ML estimates for materials that may not exist

| Crystal | Space group | Method | Estimated least direct gap [eV] |
|---|---|---|---|
| orthorhombic Li<sub>2</sub>V<sub>4</sub>FePbO<sub>14</sub> | #31 | ML-HSE06 | 1.35 |
| Mn3H16PbN4Cl12 | P-1 | ML-HSEsol | 3.22 |